- NiAu2F8 [P21/c], F_i migration, ion charge: 1, path: the easiest: ML-r2SCAN+U on a learned potential's paths migration energy 0.61 eV
- AgGaW2O8 [C2/m], Ag_i migration, ion charge: 1, path: the easiest: ML-r2SCAN on a learned potential's paths migration energy 0.74 eV
- lithium amide [I-4], hydrogen diffusion via vacancies, ion charge: 2, path: the easiest: ML-HSE06 on a learned potential's paths migration energy 0.40 eV
- yttrium monotelluride [P4mm], Y_i migration, path: the easiest: ML-r2SCAN+rVV10 on a learned potential's paths migration energy 0.61 eV
- strontium tungstate [I41/a], Sr_i migration, ion charge: 2, path: the easiest: ML-r2SCAN on a learned potential's paths migration energy 0.39 eV
- CuAsO2 [P-1], As migration by the vacancy mechanism, charge: 2, path: the easiest: ML-r2SCAN on a learned potential's paths migration energy 0.89 eV
- Zr4CTe5 [C2/m], Te_i migration, path: the easiest: ML-r2SCAN on a learned potential's paths migration energy 0.46 eV
- AlPSeS3 [P1], phosphorus diffusion via vacancies, ion charge: 2, path: the easiest: ML-HSE06 on a learned potential's paths migration energy 1.27 eV
- Mn2Ni5Ge [Pbam], germanium diffusion via vacancies, path: the easiest: ML-r2SCAN on a learned potential's paths migration energy 1.42 eV
- GdTl3 [Pm-3m], thallium diffusion via vacancies, path: the easiest: ML-r2SCAN on a learned potential's paths migration energy 0.39 eV
- Ta2AsC [P63/mmc], Ta migration by the vacancy mechanism, path: the easiest: ML-r2SCAN on a learned potential's paths migration energy 3.59 eV
- C4H12AgNTe5 [Cc], silver diffusion via vacancies, ion charge: 1, path: the easiest: ML-r2SCAN+rVV10 on a learned potential's paths migration energy 0.33 eV
- HgBeSe2 [R3m], Be migration by the interstitial mechanism, charge: 2, path: the easiest: ML-HSE06 on a learned potential's paths migration energy 0.68 eV
- Ba6PdO8 [Fm-3m], oxygen diffusion via vacancies, ion charge: -2, path: the easiest: ML-HSE06 on a learned potential's paths migration energy 1.25 eV
- Sr3Sc2O5S [P4/mmm], strontium diffusion via vacancies, ion charge: 2, path: the easiest: ML-r2SCAN on a learned potential's paths migration energy 1.62 eV
- magnesium fluoride [P42/mnm], F_i migration, ion charge: -1, path: the easiest: ML-r2SCAN on a learned potential's paths migration energy 0.01 eV
- Sr5Ta2O10 [P21], tantalum diffusion via vacancies, ion charge: 1, path: the easiest: ML-r2SCAN on a learned potential's paths migration energy 2.61 eV
- La2IrRuO6 [P21/c], lanthanum diffusion via vacancies, ion charge: 3, path: the easiest: ML-r2SCAN+U on a learned potential's paths migration energy 2.50 eV
- Ge23MoN32 [R-3m], nitrogen diffusion via vacancies, ion charge: 2, path: the easiest: ML-r2SCAN on a learned potential's paths migration energy 2.06 eV
- Cr7VC8 [Fm-3m], C migration by the vacancy mechanism, path: the easiest: ML-r2SCAN on a learned potential's paths migration energy 2.23 eV
- B2(CN2)3 [R3], boron diffusion via vacancies, ion charge: 3, path: the easiest: ML-r2SCAN on a learned potential's paths migration energy 1.95 eV
- GeAs2S4 [R-3m], germanium diffusion via vacancies, ion charge: 2, path: the easiest: ML-HSE06 on a learned potential's paths migration energy 1.22 eV
- NaLi3Mg2US7 [C2/m], uranium diffusion via vacancies, ion charge: 2, path: the easiest: ML-HSE06 on a learned potential's paths migration energy 1.93 eV
- cadmium telluride [P63mc], cadmium diffusion via vacancies, ion charge: 2, path: the easiest: ML-r2SCAN+rVV10 on a learned potential's paths migration energy 0.86 eV